# Values estimated by a neural network for known or invented materials (not calculations)

Task: estimate the ML-r²SCAN+rVV10 result for non-crystalline Pb0.35In0.05Te0.6 (remark: a learned potential made the glass).
Answer: formation energy E_f -0.21 eV/atom

Q: What does ML-r²SCAN+rVV10 with HSE06 band edges give for P on S's site in Sn2TeS (space group Pmc21) (remark: further charges may be stable)?
A: The charge-state transition level (0/-) referenced to the VBM is 0.00 eV.

Task: estimate the ML-DFT (r2SCAN) result for PdAu4 (space group C2/m).
Answer: plasma energy 7.27 eV

Q: What does ML-DFT (r2SCAN) give for Ti9MnZn6C6 (space group I4mm)?
A: The plasma energy is 2.49 eV.

Task: estimate the ML-r²SCAN on a learned potential's paths result for V_O migration in DyGaO3 (space group R-3c) (ion charge: -2, path: the easiest).
Answer: migration barrier Em 0.44 eV

Task: estimate the ML-r²SCAN+rVV10 with HSE06 band edges result for I4/m Zr5Te4(110) on Pnma BaH2(100) (remark: this method failed a lab check).
Answer: Schottky barrier Φn 1.25 eV

Q: What does ML-r²SCAN with HSE06 band edges give for a F substitutional on Te (F_Te) in ordered ZnTe0.5Se0.5 (space group I-42d) (in the growth that favours it most) (remark: further charges may be stable)?
A: The formation energy ΔEf with the Fermi level at the center of the bandgap is 1.59 eV.

Q: What does ML-r²SCAN+rVV10 with HSE06 band edges give for P-3m1 NiTe2(0001) on Fm-3m CaS(100) (remark: this method failed a lab check)?
A: The Schottky barrier Φn is 2.27 eV.

Task: estimate the ML-DFT (r2SCAN) result for amorphous Al38Si32Ti17Hf13 oxide (remark: a learned potential made the glass).
Answer: total dielectric constant (electronic + ionic) 9.1

Task: estimate the ML-r²SCAN+rVV10 result for non-crystalline Ta0.33Y0.3La0.23Si0.14O1.9 (remark: a learned potential made the glass).
Answer: density 6.28 g/cm³

Task: estimate the ML-DFT (r2SCAN) result for non-crystalline Al0.78Si0.2Ta0.02O1.62 (remark: a learned potential made the glass).
Answer: predicted gap with tail states 4.27 eV

Task: estimate the ML-DFT (r2SCAN) result for Mg2Al10Co3Ni4 (space group I4mm).
Answer: predicted bandgap energy 0.00 eV

Task: estimate the ML-DFT (r2SCAN) result for PuSnZn (space group P-6m2).
Answer: E_f -0.49 eV/atom

Q: What does ML-DFT (r2SCAN) give for a film of Mn3In on a-Al2O3, with 4.5 interfacial O atoms per nm² (remark: a learned potential made the glass)?
A: The ideal work of separation with unrelaxed surfaces is 1.68 J m⁻².

Q: What does ML-DFT (r2SCAN) give for Sr3Sc2Ti3In4O18 (space group P-1)?
A: The ε∞ is 4.32.

Q: What does ML-DFT (r2SCAN) give for SrIrO3 (space group Cmcm)?
A: The B0 is 173 GPa.

Q: What does ML-r²SCAN+rVV10 give for trigonal Te(10-10) on monoclinic Ga2O3(100) (remark: this method failed a lab check)?
A: The interface separation energy is 0.32 J m⁻².

Q: What does ML-DFT (r2SCAN) give for amorphous Zr73Se20Al7 oxide (remark: a learned potential made the glass)?
A: The total dielectric constant (electronic + ionic) is 19.2.

Q: What does ML-DFT (r2SCAN) give for a film of crystalline Zr3Mg on a-Al2O3, with 7 interfacial O atoms per nm² (remark: a learned potential made the glass)?
A: The ideal work of separation with unrelaxed surfaces is 2.37 J m⁻².

Q: What does ML-r²SCAN+rVV10 give for a Zn2MgIn4Te9(22-1) slab (space group C2)?
A: The surface formation energy is 0.50 J m⁻².

Task: estimate the ML-r²SCAN+U result for ordered ScAl1.5In1.5Co2O9 (space group C2).
Answer: effective mass of a hole (m*h) 7.3 m_0

Task: estimate the ML-DFT (r2SCAN) result for a Ca4Zn3Ga(112) slab (space group P4/mmm).
Answer: workfunction 3.03 eV

Q: What does ML-DFT (r2SCAN) give for Y2Mn3Ge5 (space group Ibam)?
A: The shear modulus of elasticity is 46.3 GPa.

Q: What does ML-DFT (r2SCAN) give for ordered BeSn0.5Si0.5N2 (space group Pmn2_1)?
A: The shear modulus of elasticity is 128 GPa.

Task: estimate the ML-HSE06+SOC result for the Cd0.5625Mg0.4375Se0.6875Te0.3125/InxAl1−xAs (x = 0.875) interface, pseudomorphic on GaSb(110) (remark: this method failed a lab check).
Answer: valence band lineup (Cd0.5625Mg0.4375Se0.6875Te0.3125 measured from In0.875Al0.125As) -0.73 eV

Q: What does ML-r²SCAN+rVV10 give for non-crystalline strontium gallium oxynitride (Ga/(Sr+Ga) = 0.1, N/(N+O) = 0.35) (remark: a learned potential made the glass)?
A: The density is 4.33 g/cm³.

Task: estimate the ML-r²SCAN+rVV10 result for GaCl3 (space group C2/m).
Answer: predicted bandgap energy 4.53 eV

Q: What does ML-DFT (r2SCAN) give for the (010) surface of Ca8Pd23SbSe32 (space group Imm2)?
A: The surface formation energy is 0.65 J m⁻².

Task: estimate the ML-RPBE result for a Hf7C8(001) slab (space group P-1).
Answer: RPBE adsorption energy of O -0.02 eV

Q: What does ML-hybrid DFT (HSE06) give for Ba3Mn2O7 (space group I4/mmm)?
A: The ε∞ is 5.75.

Q: What does an ML model of a learned potential give for non-crystalline Ge0.14Si0.11As0.22Se0.43S0.1?
A: The density is 3.71 g/cm³.

Q: What does ML-r²SCAN+rVV10 with HSE06 band edges give for single-layer WSSe (S side down) supported on Cu3Au(111) (remark: this method failed a lab check)?
A: The Schottky barrier Φn is 0.47 eV.